Surrogate-model predictions

VTc(110) (Pm-3m) on top of Pd(110) (Fm-3m) was studied in ML-r²SCAN+rVV10, where its ideal work of separation equals 4.48 J/m².
Pm-3m PrHg(111) on Pbam Ru5Si3(100) was studied in ML-r²SCAN+rVV10, where its ideal work of separation equals 3.5 J/m².
SrO(100) (Fm-3m) on top of ScAuSn(110) (F-43m) was studied in ML-r²SCAN+rVV10, where its ideal work of separation equals 1.05 J/m².
Ti9Se2(010) (Pbam) on top of Pt2Si(101) (I4/mmm) was studied in ML-r²SCAN+rVV10, where its ideal work of separation equals 2.52 J/m².
Within ML-r²SCAN+rVV10, GaN(11-20) (P63mc) on top of CaSb2O6(10-12) (P-31m) is found to have an ideal work of separation of 1.82 J/m².
LaRhO3(100) (Pnma) on top of Bi2Al4O9(010) (Pbam) was studied in ML-r²SCAN+rVV10, where its ideal work of separation equals 0.79 J/m².
Within ML-r²SCAN+rVV10, PaIr3(100) (Pm-3m) on top of InSb(100) (F-43m) (remark: this method failed a lab check: work of separation) is found to have an ideal work of separation of 3.32 J/m².
Ga(010)/InTaO4(010) (wolframite structure) was studied in ML-r²SCAN+rVV10 (remark: this method failed a lab check: a work of adhesion's change between two substrates), where its ideal work of separation equals 1.31 J/m².
Within ML-r²SCAN+rVV10, KZnF3(100) (Pm-3m) on top of UO3(100) (Pm-3m) is found to have an ideal work of separation of 0.99 J/m².
Within ML-r²SCAN+rVV10, In(001) (I4/mmm) on top of Sr3SiO(010) (Pnma) (remark: this method failed a lab check: work of separation) is found to have an ideal work of separation of 1.28 J/m².
Y(0001)/Ti-terminated Ti5Si3(0001) (Mn5Si3 structure) was studied in ML-r²SCAN+rVV10 (remark: this method has passed no lab check, and failed one on pairs that react), where its ideal work of separation equals 2.66 J/m².
Within ML-r²SCAN+rVV10, PdSi(011) (Pnma) on top of PtSi(101) (Pnma) is found to have an ideal work of separation of 2.37 J/m².
Cmcm TaB(010) on P-3m1 Co2AlSi2(0001) was studied in ML-r²SCAN+rVV10, where its ideal work of separation equals 4.81 J/m².
Within ML-r²SCAN+rVV10, P42/mnm RuO2(110) on I41/amd YSi2(001) is found to have an ideal work of separation of 3.15 J/m².
Within ML-r²SCAN+rVV10, Pm-3m ScAl3(110) on Pnma Co2Si(001) is found to have an ideal work of separation of 3.41 J/m².
Within ML-r²SCAN+rVV10, Ru(0001) (P63/mmc) on top of CsPbCl3(110) (Pm-3m) (remark: this method failed a lab check: work of separation) is found to have an ideal work of separation of 0.98 J/m².
ThTe(110) (Pm-3m) on top of MgPd(111) (Pm-3m) was studied in ML-r²SCAN+rVV10, where its ideal work of separation equals 2.4 J/m².
NbC(100) (Fm-3m) on top of Na(100) (Im-3m) was studied in ML-r²SCAN+rVV10, where its ideal work of separation equals 0.76 J/m².
Within ML-r²SCAN+rVV10, Pmmn CuTe(001) on Fm-3m LaSe(100) is found to have an ideal work of separation of 1.17 J/m².
PdSi(011) (Pnma) on top of FeNi(101) (P4/mmm) was studied in ML-r²SCAN+rVV10, where its ideal work of separation equals 3.26 J/m².
Within ML-r²SCAN+rVV10, TaN(10-10) (P-6m2) on top of CuAu3(100) (Pm-3m) is found to have an ideal work of separation of 1.82 J/m².
Within ML-r²SCAN+rVV10, TiGa3(112) (I4/mmm) on top of Ni3S2(01-12) (R32) is found to have an ideal work of separation of 2.57 J/m².
Within ML-r²SCAN+rVV10, P4/mmm FePt(100) on Fm-3m NiSi2(110) is found to have an ideal work of separation of 3.91 J/m².
Within ML-r²SCAN+rVV10, Sc5Si3(0001) (P63/mcm) on top of ZnS(0001)A (P63mc) (remark: this method failed a lab check: work of separation) is found to have an ideal work of separation of 2.35 J/m².
Rb2SnCl6(111) (Fm-3m) on top of V2O5(001) (P21/m) was studied in ML-r²SCAN+rVV10, where its ideal work of separation equals 0.2 J/m².
Within ML-r²SCAN+rVV10, Ta4AlC3(0001) (P63/mmc) on top of K3Bi(10-10) (P63/mmc) (remark: this method failed a lab check: work of separation) is found to have an ideal work of separation of 1.07 J/m².
FePd(001) (P4/mmm) on top of La2O2S(0001) (P-3m1) was studied in ML-r²SCAN+rVV10 (remark: this method failed a lab check: work of separation), where its ideal work of separation equals 1.42 J/m².
RuAl(110)/N-terminated Ta2N(11−21) (ε-Fe2N structure) was studied in ML-r²SCAN+rVV10 (remark: this method has passed no lab check, and failed one on pairs that react), where its ideal work of separation equals 3.3 J/m².
Within ML-r²SCAN+rVV10, HfGe2(010) (Cmcm) on top of SrNb2O6(010) (P21/c) (remark: this method failed a lab check: work of separation) is found to have an ideal work of separation of 1.61 J/m².
Within ML-r²SCAN+rVV10, SrCaSi(001) (Pnma) on top of BaNiO3(10-10) (P63/mmc) is found to have an ideal work of separation of 1.54 J/m².
Fm-3m YB12(110) on Fm-3m K2O(110) was studied in ML-r²SCAN+rVV10 (remark: this method failed a lab check: work of separation), where its ideal work of separation equals 2.33 J/m².
Within ML-r²SCAN+rVV10, BaAu2P4(001) (Fddd) on top of Ar(111) (Fm-3m) is found to have an ideal work of separation of 0.17 J/m².